Compound; Space group; Theory; Result
MgSrB2O5; P2_1/c, no. 14; ML-HSE06; normal-incidence reflectance below the band gap 0.0587
TbGeSi; I-4m2, no. 119; ML-r²SCAN; bulk modulus −V(∂P/∂V) 80 GPa